LaPd5 on AlSb(001) by ML-r2SCAN with HSE06 band edges (remark: this method failed a lab check) => electron barrier 0.91 eV
ZrH/ZnO (10-10) Schottky junction by ML-r2SCAN with HSE06 band edges (remark: this method failed a lab check) => electron barrier -0.11 eV
NiSi2/c-BN (001) Schottky junction by ML-r2SCAN with HSE06 band edges (remark: this method failed a lab check) => electron barrier 3.08 eV
Y3Ge5 on AlGaN2(000-1) by ML-r2SCAN with HSE06 band edges (remark: this method failed a lab check) => electron barrier 1.80 eV
V2AlC/SiGe (110) Schottky junction by ML-r2SCAN with HSE06 band edges (remark: this method failed a lab check) => electron barrier 0.55 eV
PdCu3/AlGaN2 (000-1) Schottky junction by ML-r2SCAN with HSE06 band edges (remark: this method failed a lab check) => electron barrier 2.87 eV
W5Si3/InAlAs2 (001) Schottky junction by ML-r2SCAN with HSE06 band edges (remark: this method failed a lab check) => electron barrier 0.59 eV
CoGa on AlGaN2(000-1) by ML-r2SCAN with HSE06 band edges (remark: this method failed a lab check) => electron barrier 1.58 eV
RhGa/diamond (001) Schottky junction by ML-r2SCAN with HSE06 band edges (remark: this method failed a lab check) => electron barrier 4.59 eV
YIn3/Si (111) Schottky junction by ML-r2SCAN with HSE06 band edges (remark: this method failed a lab check) => electron barrier 0.32 eV
MgIr2/diamond (001) Schottky junction by ML-r2SCAN with HSE06 band edges (remark: this method failed a lab check) => electron barrier 4.33 eV
ZrGe/AlN (10-10) Schottky junction by ML-r2SCAN with HSE06 band edges (remark: this method failed a lab check) => electron barrier 2.35 eV